Estimates from a network trained on simulations for materials that may not exist (not first-principles results)

1. PbI2(0001) [4H polytype] covered by ZrMo2O8(001): ML-r2SCAN+rVV10 with HSE06 band edges valence offset (film less substrate) -2.58 eV
2. Ta0.63Mg0.37Ox glass: ML-r2SCAN+rVV10 (remark: a learned potential made the glass) formation energy -3.04 eV/atom
3. β-AlGaO3/β-Al1.5Ga0.5O3 on β-Ga2O3(001): an ML model of a dielectric-dependent hybrid + spin-orbit coupling (remark: this method failed a lab check) hole barrier from the first layer into the second 0.17 eV
4. Ti-Hf-O-N glass (cation ratio Ti:Hf = 89:11, N/(N+O) = 0.21): ML-r2SCAN+rVV10 (remark: a learned potential made the glass) density 4.80 g/cm³
5. Mg5BaAs4 (space group P-3m1, no. 164), sulfur dopant on an arsenic site (SAs): ML-HSE06 hybrid DFT (remark: further charges may be stable) transition level above valence band (+1/0) 1.38 eV
6. Li5CrO4 (space group P2/m): ML-HSE06 hybrid DFT estimated band gap 4.86 eV
7. GaONH2 (space group Pmm2, no. 25): ML-r2SCAN+U (remark: without LO-TO splitting) highest zone-center phonon frequency 3582 cm-1
8. single-layer PtS2 supported on Td-MoTe2: ML-r2SCAN+rVV10 with HSE06 band edges (remark: this method failed a lab check) electron barrier 0.71 eV
9. GaAs0.9375P0.0625/Ge on Si0.71875Ge0.28125(001): ML-HSE06 + spin-orbit coupling (remark: this method failed a lab check) hole barrier from the first layer into the second -0.61 eV
10. BaSr2Sn6P6 (space group P41212): ML-r2SCAN meta-GGA mean lattice thermal conductivity with one isotope of each element at 300 K by the Boltzmann equation in r2SCAN 0.91 W/(m K)
11. ZnAl2Se4(100)/SnO2(101) interface, fit 2: ML-r2SCAN+rVV10 (remark: this method failed a lab check) work of separation 0.83 J/m²
12. Si-Sc-O-N glass (cation ratio Si:Sc = 61:39, N/(N+O) = 0.28): ML-r2SCAN meta-GGA (remark: a learned potential made the glass) formation energy -2.63 eV/atom
13. SrPd2Pb2 (space group C2/m): ML-r2SCAN meta-GGA plasma frequency 4.37 eV
14. InFeMg3N4 (space group P2/m, no. 10), native nitrogen interstitial (N_i): ML-HSE06 hybrid DFT (remark: further charges may be stable) transition level above valence band (+1/0) 0.89 eV
15. SrSn(001)/GaAs(110) interface: ML-r2SCAN+rVV10 (remark: this method failed a lab check) work of separation 0.93 J/m²
16. Ag2Bi4TeP4Se14 (space group P312): ML-r2SCAN meta-GGA (remark: without LO-TO splitting) highest zone-center phonon frequency 449 cm-1
17. junction between β-AlxIn1−xGaO3 (x = 0.75) and β-Al1.25In0.5Ga0.25O3 (substrate: β-Al0.5In0.5GaO3(001)): an ML model of a dielectric-dependent hybrid + spin-orbit coupling (remark: this method failed a lab check) electron barrier from the first layer into the second 0.06 eV
18. ZnBaSiO4 (space group Cm, no. 8): ML-r2SCAN meta-GGA bulk modulus 78 GPa
19. single-layer WSSe (Se side down) supported on Fe(100): ML-r2SCAN+rVV10 with HSE06 band edges (remark: this method failed a lab check) electron barrier 0.63 eV
20. amorphous Si76Au15Sr9 oxide: ML-r2SCAN with HSE06's shift (remark: a learned potential made the glass; this method failed a lab check) estimated Tauc gap 4.75 eV
21. LaTe(100) on a MgBe2N2(0001) substrate: ML-r2SCAN+rVV10 with HSE06 band edges (remark: this method failed a lab check) electron barrier 2.62 eV
22. AlHf2N (space group R-3m, no. 166): ML-r2SCAN, quasi-harmonic to first order mean linear thermal expansion at 300 K by r2SCAN 7.3 10⁻⁶/K
23. Ti3Al3Li4O12Br (space group P-43n, no. 218): ML-r2SCAN meta-GGA static dielectric constant 6.06
24. junction between LaAlO3 and NaSbO3 (substrate: LaAlO3(001)): an ML model of a dielectric-dependent hybrid + spin-orbit coupling (remark: this method failed a lab check) electron barrier from the first layer into the second -2.50 eV
25. TcRb3N3 (space group P21/c, no. 14): ML-r2SCAN meta-GGA electronic permittivity by r2SCAN 4.15
26. amorphous Mo87Al13 oxynitride with 16% N: ML-r2SCAN+rVV10 (remark: a learned potential made the glass) formation energy -2.17 eV/atom
27. HfScOx glass (Hf:Sc = 78:22): ML-r2SCAN+rVV10 (remark: a learned potential made the glass) Young's modulus 148 GPa
28. BiLiOS (space group P4/nmm): ML-HSE06 hybrid DFT estimated band gap 1.97 eV
29. AlSnSr2 (space group R3m, no. 160): ML-r2SCAN meta-GGA estimated band gap 0.00 eV
30. HfRu(100)/In4Se3(100) interface: ML-r2SCAN+rVV10 (remark: this method failed a lab check) work of separation 2.79 J/m²
31. ZnO(0001) with a Ni4B3 overlayer: ML-r2SCAN with HSE06 band edges (remark: this method failed a lab check) electron barrier -0.31 eV
32. Na(NH3)2NH2 (space group C2221): ML-r2SCAN+rVV10 hole mass 5.9 m_e